Neural-network predictions for possibly hypothetical materials:

[ML-DFT (r2SCAN)] Hf2AsYS2 [Imm2]: volume = 19.5 Å³/atom
[ML-DFT (r2SCAN)] RhB3P2 [#1]: volume = 11.4 Å³/atom
[ML-DFT-PBEsol] Zr3Si [#223]: volume = 19.6 Å³/atom
[ML-r2SCAN+rVV10] TcO3Co [#13]: volume = 10.5 Å³/atom